Machine-learning estimates, not calculations

Task: estimate the ML-HSE06 result for Sb on C's site next to Ti on Si's site in 4H-SiC.
Answer: binding energy (Fermi level at mid-gap) 0.57 eV

Task: estimate the ML-predicted HSE06 result for a complex of Cu substituting for Hf and an empty Hf lattice site at nearest-neighbour separation in baddeleyite-type HfO2.
Answer: binding energy for Cu_Hf(0) + v_Hf(0) → Cu_Hf–v_Hf(0) 1.24 eV